Estimates for ideal, clean interfaces

With ML-r2SCAN+rVV10, we obtain for the Rh(111)/Ti2N(110) interface (remark: this method has passed no lab check, and failed one on pairs that react) an ideal work of separation of 4.57 J/m^2.
With ML-r2SCAN+rVV10, we obtain for a Pt3Si(11-1) [C2/m]/NbTe2(20-1) [C2/m] junction an ideal work of separation of 1.24 J/m^2.
Calculations on Cmcm Fe3Al2Si4(010) on Im-3m Na(110) with ML-r2SCAN+rVV10 yield an ideal work of separation of 1.34 J/m^2.
Calculations on P-3m1 Sc2C(01-11) on Im-3m K(111) with ML-r2SCAN+rVV10 yield an ideal work of separation of 0.55 J/m^2.
With ML-r2SCAN+rVV10, we obtain for Fm-3m Li2Te(110) on Pn-3m Ag2O(110) an ideal work of separation of 1.21 J/m^2.
With ML-r2SCAN+rVV10, we obtain for Fm-3m LaTe(100) on I4/mmm Ca4As2O(001) (remark: this method failed a lab check: work of separation) an ideal work of separation of 1.19 J/m^2.
Calculations on a Nb(110) [Im-3m]/TiH2(101) [I4/mmm] junction with ML-r2SCAN+rVV10 yield an ideal work of separation of 3.51 J/m^2.
Calculations on a ZrTe3(001) [P21/m]/CuInS2(101) [I-42d] junction with ML-r2SCAN+rVV10 (remark: this method failed a lab check: work of separation) yield an ideal work of separation of 0.32 J/m^2.
Calculations on an Ir4Si5(001) [P21/m]/Er(0001) [P63/mmc] junction with ML-r2SCAN+rVV10 yield an ideal work of separation of 4.16 J/m^2.
Calculations on the Al(001)/SnO2-terminated BaSnO3(001) interface with ML-r2SCAN+rVV10 (remark: this method failed a lab check: a work of adhesion's change between two substrates) yield an ideal work of separation of 1.95 J/m^2.
Calculations on the Al(001)/Y2SiO5(001) interface with ML-r2SCAN+rVV10 (remark: this method failed a lab check: a work of adhesion's change between two substrates) yield an ideal work of separation of 0.91 J/m^2.
Calculations on a CaTe(100) [Fm-3m]/RbAlF4(001) [P4/mbm] junction with ML-r2SCAN+rVV10 yield an ideal work of separation of 0.14 J/m^2.
With ML-r2SCAN+rVV10, we obtain for I-42m Cu2ZnGeS4(001) on I4/mmm Ca4Bi2O(001) an ideal work of separation of 0.82 J/m^2.
With ML-r2SCAN+rVV10, we obtain for a Zr(10-10) [P63/mmc]/BiO2(100) [C2/c] junction (remark: this method failed a lab check: work of separation) an ideal work of separation of 7.33 J/m^2.
With ML-r2SCAN+rVV10, we obtain for a TiAl3(112) [I4/mmm]/BaF2(111) [Fm-3m] junction (remark: this method failed a lab check: work of separation) an ideal work of separation of 0.69 J/m^2.
Calculations on a CuAu3(110) [Pm-3m]/Ni3Sn4(20-1) [C2/m] junction with ML-r2SCAN+rVV10 yield an ideal work of separation of 2.18 J/m^2.
With ML-r2SCAN+rVV10, we obtain for a Mg2Si(110) [Fm-3m]/Cu3TaS4(110) [P-43m] junction an ideal work of separation of 1 J/m^2.
Calculations on a NbAs2(10-1) [C2/m]/HfSiO4(101) [I41/amd] junction with ML-r2SCAN+rVV10 (remark: this method failed a lab check: work of separation) yield an ideal work of separation of 0.65 J/m^2.
With ML-r2SCAN+rVV10, we obtain for P4/mmm PdHg(101) on Immm Li2PdO2(011) (remark: this method failed a lab check: work of separation) an ideal work of separation of 0.85 J/m^2.
Calculations on a Zn(10-10) [P63/mmc]/MgPd(100) [Pm-3m] junction with ML-r2SCAN+rVV10 yield an ideal work of separation of 2.82 J/m^2.
With ML-r2SCAN+rVV10, we obtain for a BaPd(010) [Cmcm]/PmPo(100) [Fm-3m] junction an ideal work of separation of 1.12 J/m^2.
With ML-r2SCAN+rVV10, we obtain for I41/amd Sn(100) on P-3m1 Sc2C(10-10) an ideal work of separation of 2.02 J/m^2.
Calculations on Sr(111) on NbN(110) (rock salt structure) with ML-r2SCAN+rVV10 (remark: this method has passed no lab check, and failed one on pairs that react) yield an ideal work of separation of 2.41 J/m^2.
Calculations on I4/mcm TlInSe2(100) on Cmcm La3TaO7(110) with ML-r2SCAN+rVV10 yield an ideal work of separation of 0.57 J/m^2.
With ML-r2SCAN+rVV10, we obtain for a MnAl(201) [P4/mmm]/As(0001) [R-3m] junction an ideal work of separation of 1.39 J/m^2.
Calculations on an YMg(110) [Pm-3m]/RuTe2(100) [Pa-3] junction with ML-r2SCAN+rVV10 (remark: this method failed a lab check: work of separation) yield an ideal work of separation of 2.31 J/m^2.
Calculations on Pnma NiGe(101) on P-6m2 ZrTe(11-20) with ML-r2SCAN+rVV10 yield an ideal work of separation of 2.35 J/m^2.
With ML-r2SCAN+rVV10, we obtain for a HfS2(0001) [P-3m1]/ZnF2(100) [P42/mnm] junction an ideal work of separation of 0.24 J/m^2.
With ML-r2SCAN+rVV10, we obtain for a Ni(111) [Fm-3m]/Hf(10-11) [P63/mmc] junction an ideal work of separation of 4.7 J/m^2.
Calculations on a Ta2B(101) [I4/mcm]/Ca(110) [Fm-3m] junction with ML-r2SCAN+rVV10 yield an ideal work of separation of 2.2 J/m^2.
With ML-r2SCAN+rVV10, we obtain for a NiAs(10-11) [P63/mmc]/Cu2SnTe3(010) [Imm2] junction an ideal work of separation of 1.2 J/m^2.
With ML-r2SCAN+rVV10, we obtain for R-3 Pd20Te7(01-12) on Fm-3m Al(100) an ideal work of separation of 3.25 J/m^2.